tetragonal Ti15Pb16GeO48 (I4/mmm, no. 139), (103)-oriented surface / ML-BEEF-vdW, on RPBE's structures / H adsorption energy (BEEF-vdW) -0.02 eV
amorphous Y0.45Hf0.28Zr0.16Al0.11O1.55N0.12 / ML-r²SCAN with HSE06's shift (remark: a learned potential made the glass; this method failed a lab check) / predicted Tauc gap 4.42 eV